Machine-learning estimates, not calculations

Calculations on Li on Al's site next to interstitial H in alpha-Al2O3 in R-3c with ML-predicted HSE06 (remark: shallow levels aren't counted) yield a E_C − ε(-1/-3) of 1.45 eV.
With estimated HSE06, we obtain for one Ca atom in place of a host Hf atom adjacent to one Be atom in an interstitial position in monoclinic HfO2 a defect-pair binding energy for Ca_Hf(-2) + Be_i(0) → Ca_Hf–Be_i(-2) of 0.34 eV.
With ML-estimated HSE06, we obtain for an extra, interstitial N atom beside Y in place of one In atom in zinc-blende InP in F-43m (remark: shallow levels aren't counted) a transition level below conduction band (+1/0) of 0.8 eV.
Calculations on the nearest-neighbour pair of the Ti_Zr substitutional defect and Ta substituting for Hf in Hf0.5Zr0.5O2 in hafnia's polar orthorhombic form, with Hf and Zr in alternate (001) planes with ML-HSE06 (remark: shallow levels aren't counted) yield a ε(0/-1) above the valence band maximum of 4.78 eV.
Calculations on interstitial Ge atoms [+4] in Si2N2O (orthorhombic) with surrogate HSE06 yield a long-range migration barrier of 1.22 eV.
With ML-estimated HSE06, we obtain for a nearest-neighbor pair of substitutional S on the Si sublattice and a K_Si substitution in SiGe, ordered as zinc blende (the real alloy is random) a complex binding energy, K_Si(-1) + S_Si(+1) → K_Si–S_Si(0) of 1.33 eV.
With ML-estimated r2SCAN, we obtain for P_i [-1] in bixbyite Y2O3 a migration energy of 1.34 eV.
Calculations on Ge on the Ga sublattice as a nearest neighbour of substitutional N on the P site in zinc-blende GaP with ML-estimated HSE06 (remark: shallow levels aren't counted) yield a thermodynamic +1/-1 level above the valence band of 1.97 eV.
Calculations on a Pd_Si substitution beside P replacing a Si atom in Si-I with surrogate HSE06 yield a binding energy with pair and constituents neutral of 1.14 eV.
With surrogate HSE06, we obtain for a complex of the N interstitial and the F-on-As substitution at nearest-neighbour separation in zinc-blende BAs a binding energy (attraction positive) for F_As(+1) + N_i(-1) → F_As–N_i(0) of 2.79 eV.
With surrogate HSE06, we obtain for the Si_As-W_Ga pair in zinc-blende GaAs in F-43m a binding energy (positive if they attract) (Fermi level at mid-gap) of 0.66 eV.
Calculations on the Sn_Al-Zn_Al pair in wurtzite AlN in P63mc with ML-predicted HSE06 yield an association energy for Sn_Al(+1) + Zn_Al(-1) → Sn_Al–Zn_Al(0) of 0.59 eV.
Calculations on barium on the gallium site next to a gallium vacancy in wurtzite GaN in P63mc with surrogate HSE06 yield a binding energy (positive if they attract) (Ba_Ga(+1) + v_Ga(+1) → Ba_Ga–v_Ga(+2)) of 2.9 eV.
With ML-HSE06, we obtain for the 1NN complex of Ga substituting for Zr with substitutional Se on the O site in monoclinic ZrO2 in P21/c an energy released by the reaction Ga_Zr(-1) + Se_O(+4) → Ga_Zr–Se_O(+3) of 2.57 eV.
Calculations on Ge on the Si sublattice with Sn at a site normally held by C as its nearest neighbour in 3C-SiC with ML-HSE06 yield a binding energy for E_F pinned at mid-gap of -0.19 eV.
With ML-predicted HSE06, we obtain for a nearest-neighbor pair of an extra, interstitial H atom and Ga replacing an Al atom in zinc-blende AlAs a charge-conserving binding energy for Ga_Al(0) + H_i(+1) → Ga_Al–H_i(+1) of 0.13 eV.
Calculations on interstitial Fe next to interstitial H in bixbyite In2O3 in Ia-3 with ML-predicted HSE06 yield a binding energy with the Fermi level at mid-gap of -0.5 eV.
Calculations on Ca replacing a Si atom next to substitutional Na on the Si sublattice in beta-Si3N4 in P63/m with surrogate HSE06 yield a complex binding energy, Ca_Si(0) + Na_Si(-1) → Ca_Si–Na_Si(-1) of 2.12 eV.
Calculations on Al in place of one La atom next to an extra, interstitial Cl atom in hexagonal La2O3 in P-3m1 with surrogate HSE06 (remark: shallow levels aren't counted) yield a transition level for +2/+1 relative to the VBM of 0.75 eV.
Calculations on the nearest-neighbour configuration of the N interstitial and a single Be atom replacing Ga in beta-Ga2O3 in C2/m with surrogate HSE06 (remark: shallow levels aren't counted) yield a ε(+1/0) referenced to the valence band edge of 2.09 eV.
Calculations on I on the O site beside As replacing an O atom in rutile SnO2 with ML-HSE06 yield a complex binding energy for total charge +1 of 0.57 eV.
With ML-predicted HSE06, we obtain for Al at a site normally held by Ge next to a single In atom replacing Ge in diamond-cubic Ge in Fd-3m an association energy for Al_Ge(-1) + In_Ge(-1) + h⁺ → Al_Ge–In_Ge(-1) of -0.27 eV.
With ML-estimated HSE06, we obtain for Ga on Zn's site next to interstitial Cu in wurtzite ZnO in P63mc (remark: shallow levels aren't counted) a location of ε(+3/+2) above the valence band edge of 0.35 eV.
Calculations on S on O's site next to interstitial F in α-quartz SiO2 with surrogate HSE06 (remark: shallow levels aren't counted) yield a transition level for +2/+1 relative to the VBM of 0.43 eV.